# Values estimated by a neural network (not calculations)

Crystal	Space group	Method	Remark	Result
AlGaN (Al content 18.75%)/MgZnO (Mg content 37.5%) interface (substrate: Al0.5Ga0.5N(0001))	-	ML-HSE06+SOC	this method failed a lab check	hole barrier from the first layer into the second 0.1 eV
non-crystalline SiAlZrOx (Si:Al:Zr = 73:16:11)	-	ML-r²SCAN with HSE06's shift	a learned potential made the glass; this method failed a lab check	predicted Tauc gap 5.9 eV
ML Bi2Se3 contacted by Cu(100)	-	ML-r²SCAN+rVV10 with HSE06 band edges	this method failed a lab check	electron barrier -0.8 eV
Nb2SiS6	No. 12	ML-HSE06 hybrid DFT	-	predicted band gap 0.0 eV
YbCu3Fe4O12	Im-3	ML-r²SCAN+U	without LO-TO splitting	highest zone-center phonon 616 cm⁻¹
Fe(110) [Im-3m] on AlGaAs2(100) [P-4m2] [zincblende (110)]	-	ML-r²SCAN+rVV10 with HSE06 band edges	this method failed a lab check	electron barrier 0.6 eV
Sr2GeSb2	P21/c	ML-r²SCAN+rVV10	-	hole mass 0.6 m_e
a-Co–Al–Mo–B (61 at.% Co, 17 at.% Al, 9 at.% Mo and 13 at.% B)	-	ML-r2SCAN meta-GGA	a learned potential made the glass	formation energy 0.0 eV/atom
Li2MgPb(100) surface	No. 225	ML-DFT (PBEsol)	-	work function 3.2 eV
Sb2VS4	No. 12	ML-r²SCAN+rVV10	-	electron effective mass 0.6 electron masses
Pnnm RuSb2(110) on I4/mcm Fe2B(101)	-	ML-r²SCAN+rVV10	this method failed a lab check	work of separation 2.3 J/m²
non-crystalline Ge–Si–As–Te (62 at.% Ge, 11 at.% Si, 6 at.% As and 21 at.% Te)	-	ML-r²SCAN with HSE06's shift	a learned potential made the glass; this method failed a lab check	predicted Tauc gap 0.5 eV
amorphous Al76Hf17Si7 oxynitride with 49% N	-	ML-r²SCAN+rVV10	a learned potential made the glass	density 4.6 g/cm³
Ti15VSi8	No. 164	ML-r2SCAN meta-GGA	-	bulk modulus 143 GPa
non-crystalline SiYTaOx (Si:Y:Ta = 75:15:10)	-	ML-r2SCAN meta-GGA	a learned potential made the glass	static dielectric constant 6.2
LiU3Tl3Cu2Te9	Cmcm	ML-HSE06 hybrid DFT	-	predicted band gap 0.5 eV
InAlGeO5(010) surface	No. 62	ML-r2SCAN meta-GGA	-	ionization energy 7.9 eV
non-crystalline tantalum aluminum silicon oxide (Al/(Ta+Al+Si) = 0.05, Si/(Ta+Al+Si) = 0.05)	-	ML-r2SCAN meta-GGA	a learned potential made the glass	static dielectric constant 17
non-crystalline hafnium silicon phosphorus oxide (Si/(Hf+Si+P) = 0.04, P/(Hf+Si+P) = 0.02)	-	ML-r²SCAN+rVV10	a learned potential made the glass	formation energy -3.7 eV/atom
bilayer GeAs2S6	-	ML-r²SCAN+rVV10	this method failed a lab check	work of separation 0.26 J/m²
non-crystalline Ta-Si-O-N (cation ratio Ta:Si = 93:7, N/(N+O) = 0.23)	-	ML-r2SCAN meta-GGA	a learned potential made the glass	static dielectric constant 21
La2TiS5(210) surface	No. 62	ML-r2SCAN meta-GGA	-	ionization energy 5.6 eV
crystalline Ta3HfC4 in contact with ZrO2	-	ML-r2SCAN meta-GGA	a learned potential made the glass; this method failed a lab check	effective work function 3.8 eV
Y2ScZn	Amm2	ML-r2SCAN meta-GGA	-	plasma frequency 2.1 eV